| Crystal | Space group | Case | Method | Remark | Result |
|---|---|---|---|---|---|
| Hf14Nb8HgBi4 | P4/mmm | - | ML-r2SCAN | - | predicted band gap 0.00 eV |
| PdSi on BAs(001) | - | - | ML-r2SCAN | - | interface energy 0.77 J/m² |
| Hf₂SnO₅ | Pmmn, orthorhombic | paired Hf-on-Sn and Sn-on-Hf antisites, charge: 0 | ML-r2SCAN | - | energy to exchange two nearby atoms 3.21 eV |
| Ni₂TcPtO₈ | P2/m, monoclinic | - | ML-r2SCAN+U | without LO-TO splitting | highest zone-center phonon 747 cm⁻¹ |
| Mo₃Si/4H-SiC (0001) metal-semiconductor junction | - | - | ML-r2SCAN | - | interface energy 2.24 J/m² |
| GaAs₂Te(110) surface | P4/mmm, tetragonal | - | ML-r2SCAN+rVV10 | - | work function 4.54 eV |
| Cu₂HgSiSe₂S₂ | Fmm2, orthorhombic | - | ML-r2SCAN | without LO-TO splitting | highest zone-center phonon 469 cm⁻¹ |
| GeMo₄O₆(010) surface | Cmcm, orthorhombic | - | ML-r2SCAN | - | surface energy 0.80 J/m² |
| V₄Ga₃Zn₂ | C2/m, monoclinic | - | ML-r2SCAN | - | bulk modulus 111 GPa |
| CsLiMg₂Br₂Cl₄ | P2₁, monoclinic | - | ML-r2SCAN and r2SCAN+rVV10 | - | static dielectric constant 7.6 |
| amorphous 60Ga₂O₃–22.4ZnO–17.6ZrO₂ (mol%) | - | - | ML-r2SCAN+rVV10 | a learned potential made the glass | density 5.27 g/cm³ |
| Pb₃As₂S₈(01-12) surface | R-3c, rhombohedral | - | ML-r2SCAN | - | ionization energy 5.87 eV |
| K₆AgSn₂TeO₁₀ | C2/m, monoclinic | - | ML-r2SCAN | - | electron effective mass 4.6 electron masses |
| BeAlSiO₃N | Pca2₁, orthorhombic | - | ML-r2SCAN | - | hole mass 3.2 m_e |
| Zn₂TaN₃ | C2/m, monoclinic | - | ML-r2SCAN | - | electron effective mass 0.63 electron masses |
| C₆H₅K₂NaO₇ | P-1, triclinic | Cl at the O position | ML-HSE06 | further charges may be stable | transition level above valence band (0/-1) 4.07 eV |
| HfNi₆Al₆(103) surface | Immm, orthorhombic | - | ML-r2SCAN | - | adsorption energy of S by r2SCAN -2.75 eV |
| MgTi₃Co₂₀B₈C | Cm, monoclinic | - | ML-r2SCAN | - | mean linear thermal expansion at 300 K 9.0 ppm/K |
| LiY₃Pd₂ | Fd-3m, cubic | - | ML-r2SCAN | - | predicted band gap 0.00 eV |
| amorphous As₂₈Se₇₂ | - | - | ML-r2SCAN+D3 | a learned potential made the glass | formation energy 0.01 eV/atom |
| WSSe monolayer (Se side down) in contact with Cu (110) | - | - | ML-r2SCAN+rVV10 with HSE06 band edges | this method failed a lab check | electron barrier 0.76 eV |
| WSi₂N₄ monolayer in contact with HfN (100) | - | - | ML-r2SCAN+rVV10 with HSE06 band edges | this method failed a lab check | electron barrier -0.02 eV |
| MgZnGa₄Ge₂As₈ | I-42m, tetragonal | - | ML-HSEsol | - | electronic permittivity 10.9 |
| Sr₂Ge | Pnma, orthorhombic | paired Sr-on-Ge and Ge-on-Sr antisites, charge: 0 | ML-r2SCAN | - | energy to exchange two nearby atoms 4.62 eV |